1. indium tantalate (11-1)/SnSb2Te4 (0001) junction: ML-r²SCAN+rVV10 (remark: this method failed a lab check) work per unit area to separate the interface into two free surfaces 0.34 J/m2
2. copper (100)/CuPN2 (101) junction: ML-r²SCAN+rVV10 (remark: this method failed a lab check) work per unit area to separate the interface into two free surfaces 2.36 J/m2
3. Fm-3m Au(111) on I4/mmm Ba4Sb2O(001): ML-r²SCAN+rVV10 (remark: this method failed a lab check) work per unit area to separate the interface into two free surfaces 1.22 J/m2
4. tantalum dioxide (100)/lithium chloride (100) junction, coincidence cell 2: ML-r²SCAN+rVV10 (remark: this method failed a lab check) work per unit area to separate the interface into two free surfaces 0.47 J/m2
5. CuAu (110)/lanthanum fluoride selenide (10-12) junction, coincidence cell 2: ML-r²SCAN+rVV10 (remark: this method failed a lab check) work per unit area to separate the interface into two free surfaces 1.13 J/m2
6. trigonal germanium dioxide (10-11)/hafnium diselenide (0001) junction: ML-r²SCAN+rVV10 (remark: this method failed a lab check) work per unit area to separate the interface into two free surfaces 0.35 J/m2
7. ScRh3 (110)/Ag2ZnSiS4 (010) junction: ML-r²SCAN+rVV10 (remark: this method failed a lab check) work per unit area to separate the interface into two free surfaces 2.09 J/m2
8. YZn (111)/PtCoO2 (01-12) junction: ML-r²SCAN+rVV10 (remark: this method failed a lab check) work per unit area to separate the interface into two free surfaces 3.23 J/m2
9. scandium oxysulfide (0001)/yttrium diboride (10-11) junction: ML-r²SCAN+rVV10 (remark: this method failed a lab check) work per unit area to separate the interface into two free surfaces 1.47 J/m2
10. P-3m1 HfS2(0001) on C2/c Bi2Se3O10(11-1): ML-r²SCAN+rVV10 (remark: this method failed a lab check) work per unit area to separate the interface into two free surfaces 0.23 J/m2
11. nickel germanide (001)/lithium (100) junction: ML-r²SCAN+rVV10 (remark: this method failed a lab check) work per unit area to separate the interface into two free surfaces 2.17 J/m2
12. Cu6Sn5 (110)/protactinium nitride (110) junction: ML-r²SCAN+rVV10 (remark: this method failed a lab check) work per unit area to separate the interface into two free surfaces 2.26 J/m2
13. vanadium phosphide (10-10)/triiron aluminide (110) junction: ML-r²SCAN+rVV10 (remark: this method failed a lab check) work per unit area to separate the interface into two free surfaces 3.45 J/m2
14. P-3m1 CaCd2P2(10-11) on Pn-3m SiC2N4(110), fit 2: ML-r²SCAN+rVV10 (remark: this method failed a lab check) work per unit area to separate the interface into two free surfaces 0.38 J/m2
15. hafnium disulfide (0001)/beryllium selenide (110) junction: ML-r²SCAN+rVV10 (remark: this method failed a lab check) work per unit area to separate the interface into two free surfaces 0.21 J/m2
16. Ti5Te4 (110)/mercuric iodide (001) junction: ML-r²SCAN+rVV10 (remark: this method failed a lab check) work per unit area to separate the interface into two free surfaces 0.36 J/m2
17. I-42d CuAlS2(110) on P-3m1 PtS2(0001), fit 2: ML-r²SCAN+rVV10 (remark: this method failed a lab check) work per unit area to separate the interface into two free surfaces 0.30 J/m2
18. Fddd RuGa2(001) on Im-3m W(110): ML-r²SCAN+rVV10 (remark: this method failed a lab check) work per unit area to separate the interface into two free surfaces 4.69 J/m2
19. platinum monogermanide (011)/cubic zinc sulfide (110) junction: ML-r²SCAN+rVV10 (remark: this method failed a lab check) work per unit area to separate the interface into two free surfaces 0.68 J/m2
20. Fm-3m KF(100) on R-3m KHoS2(0001): ML-r²SCAN+rVV10 (remark: this method failed a lab check) work per unit area to separate the interface into two free surfaces 0.33 J/m2
21. CdZnTe2 (112) [zincblende (110)]/hexagonal cobalt (0001) junction: ML-r²SCAN+rVV10 (remark: this method failed a lab check) work per unit area to separate the interface into two free surfaces 1.66 J/m2
22. Ni3Sn4 (001)/CaMg2As2 (10-11) junction: ML-r²SCAN+rVV10 (remark: this method failed a lab check) work per unit area to separate the interface into two free surfaces 0.95 J/m2
23. indium (001)/nickel monosilicide (111) junction: ML-r²SCAN+rVV10 (remark: this method failed a lab check) work per unit area to separate the interface into two free surfaces 2.14 J/m2
24. nickel diantimonide (010)/Pd20Te7 (11-20) junction: ML-r²SCAN+rVV10 (remark: this method failed a lab check) work per unit area to separate the interface into two free surfaces 1.79 J/m2
25. sodium oxide (111)/Pt2Ge (10-10) junction: ML-r²SCAN+rVV10 (remark: this method failed a lab check) work per unit area to separate the interface into two free surfaces 1.26 J/m2
26. Nb5N6 (0001)/InSiTe3 (0001) junction: ML-r²SCAN+rVV10 (remark: this method failed a lab check) work per unit area to separate the interface into two free surfaces 1.50 J/m2
27. Bi4Se3 (0001)/cubic cadmium selenide (100) junction: ML-r²SCAN+rVV10 (remark: this method failed a lab check) work per unit area to separate the interface into two free surfaces 0.38 J/m2
28. copper aluminum diselenide (101)/PbTi3O7 (100) junction: ML-r²SCAN+rVV10 (remark: this method failed a lab check) work per unit area to separate the interface into two free surfaces 0.67 J/m2
29. ceria (111)/calcium zirconate (010) junction: ML-r²SCAN+rVV10 (remark: this method failed a lab check) work per unit area to separate the interface into two free surfaces 1.76 J/m2
30. lead fluoride (110)/magnesium stannide (110) junction: ML-r²SCAN+rVV10 (remark: this method failed a lab check) work per unit area to separate the interface into two free surfaces 1.35 J/m2
31. Y3GaO6 (110)/lithium fluoride (100) junction: ML-r²SCAN+rVV10 (remark: this method failed a lab check) work per unit area to separate the interface into two free surfaces 0.70 J/m2
32. NdMg2 (110)/germanium (110) junction: ML-r²SCAN+rVV10 (remark: this method failed a lab check) work per unit area to separate the interface into two free surfaces 2.52 J/m2